Calculated results with some random noise added

* monoclinic ZrO2, complex of N at an O site and a Nb_Zr substitution: approximate HSE06 (remark: N_O–Nb_Zr(+6) may not be converged; N_O–Nb_Zr(+5) may not be converged) +6/+5 charge-state transition energy above the VBM 0.92 eV
* m-HfO2, single Ba atom replacing Hf next to Ba occupying one Hf site: approximate HSE06 (remark: Ba_Hf–Ba_Hf(-2) has rearranged away from the named sites) thermodynamic charge transition level (0/-2) from the valence band 1.77 eV
* quartz-type GeO2, complex of the O vacancy and a vacant O site: approximate HSE06 (remark: at or just beyond a band edge in HSE06) position of the -1/-2 level above the VBM 5.33 eV
* beta-Si3N4, nearest-neighbour configuration of C substituting for N and Mg occupying one Si site: approximate HSE06 (remark: C_N–Mg_Si can rearrange into a lower defect) transition level for +2/+1 relative to the VBM -0.1 eV
* wurtzite GaN, fluorine interstitial: approximate HSE06 (remark: F_i can rearrange into a lower defect) transition level for +1/-1 relative to the VBM 0.6 eV
* h-BN, complex of a magnesium atom occupying a boron site and a nitrogen atom occupying a boron site: approximate HSE06 (remark: Mg_B–N_B(-2) has rearranged away from the named sites; some electrons of Mg_B–N_B(-2) may be the host's own; the host may rearrange around Mg_B–N_B(-2)) location of ε(-1/-2) above the valence band edge 5.31 eV
* diamond cubic Si (Fd-3m), Si_i defect in the first coordination shell of the As_Si substitutional defect: approximate HSE06 (remark: As_Si–Si_i(0) has rearranged away from the named sites; As_Si–Si_i(-1) has rearranged away from the named sites) ε(0/-1) above the valence band maximum 0.94 eV
* α-quartz SiO2, C_Si-V_O complex: approximate HSE06 (remark: some electrons of C_Si–v_O(-3) may be the host's own; C_Si–v_O(-3) may not be converged) transition level for -2/-3 relative to the VBM 8.4 eV